Estimated by a model fitted to DFT

When a complex of La replacing a Hf atom and Li in place of one Hf atom in monoclinic HfO2 is calculated with ML-estimated HSE06, the charge-conserving binding energy for La_Hf(-1) + Li_Hf(0) → La_Hf–Li_Hf(-1) is 1.16 eV.

We ran ML-estimated HSE06 on N_i carrying total charge -1 in Al2O3 (corundum) and found that its migration energy is 1.92 eV.

We ran ML-HSE06 on the F_O substitutional defect and C at a site normally held by O side by side in wurtzite BeO and found that its binding energy (positive if they attract) (C_O(+2) + F_O(+1) → C_O–F_O(+3)) is -0.86 eV.

We ran ML-estimated HSE06 on the nearest-neighbour configuration of one Ga atom in place of a host O atom and Al occupying one Si site in α-quartz SiO2 (remark: shallow levels aren't counted) and found that its ε(+1/0) − E_V is 3.16 eV.

When the interstitial C atom, q = 0 in wurtzite AlN is calculated with ML-predicted r2SCAN, the long-range migration barrier is 1.72 eV.

We ran ML-estimated HSE06 on the B_Si-Nb_Si complex in beta-Si3N4 and found that its binding energy of the pair in charge state -1 is 0.38 eV.

When an extra H atom between lattice sites in the first coordination shell of the P-on-O substitution in cuprite Cu2O is calculated with surrogate HSE06, the pair binding energy at total charge -1 is 0.11 eV.

When substitutional Ge on the Zr sublattice beside Ca on the Zr site in HfZrO4 in Pc (an ordered alloy) is calculated with surrogate HSE06, the binding energy, neutral complex from neutral partners is 0.84 eV.

We ran ML-HSE06 on a complex of iron substituting for gallium and substitutional lanthanum on the gallium sublattice in wurtzite GaN and found that its neutral complex dissociation energy is 0.13 eV.

We ran ML-estimated r2SCAN on mobile interstitial Ti in the +2 charge state in SnO2 in P42/mnm (rutile) and found that its migration barrier is 1.03 eV.

We ran ML-estimated HSE06 on a nearest-neighbor pair of iron on the silicon site and iron on the silicon site in HfSiO4 in I41/amd (remark: shallow levels aren't counted) and found that its transition level below conduction band (0/-1) is 5.45 eV.

We ran ML-predicted HSE06 on the Ru interstitial carrying total charge +1 in Ge (diamond-cubic) and found that its hopping barrier for long-range diffusion is 0.67 eV.

When the interstitial Te atom in the +1 charge state in litharge-type SnO is calculated with ML-predicted HSE06, the kinetic barrier to long-range diffusion is 0.74 eV.

When diffusing Co interstitials carrying total charge +3 in YF3 in Pnma (orthorhombic) is calculated with ML-estimated r2SCAN, the migration barrier is 2 eV.

When interstitial Cr next to interstitial F in rock-salt MgO is calculated with surrogate HSE06, the complex binding energy for total charge 0 is 0.77 eV.

We ran ML-estimated HSE06 on N(i) in charge state -3 in AlAs (zinc-blende) and found that its energy barrier for diffusion (excluding formation) is 1.59 eV.

When arsenic on the oxygen site paired with silicon substituting for zirconium in monoclinic ZrO2 in P21/c is calculated with ML-estimated HSE06, the pair binding energy (As_O(+1) + Si_Zr(0) → As_O–Si_Zr(+1)) is 1.98 eV.

We ran ML-estimated HSE06 on Li at an interstitial site with Al substituting for Si as its nearest neighbour in 4H-SiC in P63mc and found that its complex binding energy for total charge 0 is 0.76 eV.

When the 0 state of N atom at an interstitial site in GeO2 (α-quartz) is calculated with estimated r2SCAN, the migration energy is 1.37 eV.

When Ta on Zn's site next to interstitial Zn in wurtzite ZnO is calculated with estimated HSE06 (remark: shallow levels aren't counted), the E(+5/+4) − E_VBM is 1.13 eV.

When the Sn_Zr-V_Si pair in zircon-type ZrSiO4 is calculated with ML-HSE06, the binding energy for all-neutral constituents is 0.32 eV.

When As substituting for In adjacent to the Ti_In substitutional defect in ZB InP is calculated with surrogate HSE06, the binding energy associated with As_In(0) + Ti_In(+1) → As_In–Ti_In(+1) is 0.22 eV.

When O-site Cl with an adjacent O vacancy in the +1 charge state in In2O3 in Ia-3 (bixbyite) is calculated with ML-predicted r2SCAN, the migration barrier is 2.49 eV.

When a complex of a lithium atom occupying a gallium site and a nitrogen atom at an interstitial site in zinc-blende GaAs in F-43m is calculated with ML-predicted HSE06, the binding energy with the Fermi level at the conduction band's bottom is -0.14 eV.